Surrogate-model predictions

crystal	theory	remark	interfacial work of separation [J m-2]
Nb2Se(100)/MgV2O6(10-1)	ML-r²SCAN+rVV10	this method failed a lab check: work of separation	2.31
Li(110)/YPO4(100) stack	ML-r²SCAN+rVV10	this method failed a lab check: a work of adhesion's change between two substrates	1.07
R3m MoS2(0001) on P31c Si3N4(10-10)	ML-r²SCAN+rVV10	-	0.7
LiPd(0001)/Ti2O(10-10)	ML-r²SCAN+rVV10	-	4.3
Cmcm YGe(001) on I4/mcm Pt3Ge(112)	ML-r²SCAN+rVV10	-	3.42
AlSb(110)/cubic GeTe(110)	ML-r²SCAN+rVV10	-	0.9
TiSi2(021) [Cmcm]/ZrPtGe(001)	ML-r²SCAN+rVV10	-	3.04
Os(0001)/AgCd2GaS4(100)	ML-r²SCAN+rVV10	this method failed a lab check: work of separation	1.75
La2Si2O7(011)/AgScO2(0001)	ML-r²SCAN+rVV10	-	1.72
Zr5Te4(110)/Ir(110)	ML-r²SCAN+rVV10	-	3.02
HoHg(100)/CaS(100)	ML-r²SCAN+rVV10	this method failed a lab check: work of separation	1
In(110)/monoclinic Ga2O3(100)	ML-r²SCAN+rVV10	this method failed a lab check: work of separation	0.45
LaBO3(011)/LuPO4(110)	ML-r²SCAN+rVV10	-	0.82
TaAs2(20-1)/PdGe(111)	ML-r²SCAN+rVV10	-	1.96
Cu2GeTe3(010)/Be(0001)	ML-r²SCAN+rVV10	-	0.96
Ru(10-10)/TiSb2(101)	ML-r²SCAN+rVV10	-	3.57
SnO(001)/cubic GeTe(100)	ML-r²SCAN+rVV10	-	0.29
Zn(0001)/MoN(10−10) stack	ML-r²SCAN+rVV10	this method has passed no lab check, and failed one on pairs that react	1.35
YPt2(100)/MoO3(100)	ML-r²SCAN+rVV10	this method failed a lab check: work of separation	3.25
LuRh2(111)/Mo2C(010)	ML-r²SCAN+rVV10	-	4.44
P63/mmc NiAs(10-10) on Fm-3m Au(110)	ML-r²SCAN+rVV10	-	1.72
ScB2(0001)/cubic GeTe(110)	ML-r²SCAN+rVV10	this method failed a lab check: work of separation	2.32
P-43n Ag3PO4(100) on F-43m InP(100)	ML-r²SCAN+rVV10	-	1.44
Cu2O(110)/FeSi(110)	ML-r²SCAN+rVV10	-	2.72